Estimates, from a fitted model

# ML-estimated band gap [electron-volts]; ML-estimated volume per atom [Å³]; ML-estimated ΔH_f [eV/atom]; ML-estimated compression modulus [GPa]
Ba2As0.75Al1.25S5 | 2.84 26 -1.65 36.4
Zn0.91Ga0.09O | 3.34 12.0 -1.83 141
Cs2YCu3S4 | 2.13 23 -1.23 43.4
Na3Bi3Ge2Ni4O14 | 2.65 12.8 -1.54 79
GeIr2S5 | 1.61 17.4 -0.51 112
Al0.1239Zn0.422Ga0.2891S | 3.57 20 -1.06 62
orthorhombic Ba2Sm0.97Tm0.03InTe5 (space group #36) | 1.34 36 -1.47 32.2
ZnFeCl5 | 2.64 24 -1.19 18.3
orthorhombic La3PbO7 (space group #63) | 2.73 15.5 -2.97 128
ZrSnO3 | 2.65 16.9 -2.77 27.1
La4Si3S6O6 | 4.22 18.3 -2.74 75
EuV2SbO8 (space group I41/amd) | 2.29 13.4 -2.56 115
TlAsO3 | 3.67 16.7 -1.26 33.9
AgIn0.8Ga0.2GeTe4 | 0.79 31 -0.22 28.5
DyHfAgS4 | 1.82 23 -1.64 74
Na0.94Ag0.06Cl | 6.53 23 -2.02 24.7